Estimated by a model fitted to DFT

Crystal	Space group	Case	Theory	Remark	E(+/3+) - E_VBM [eV]
monoclinic HfO2	P21/c	Ca on Hf's site next to interstitial N	ML-HSE06	shallow levels aren't counted	0.55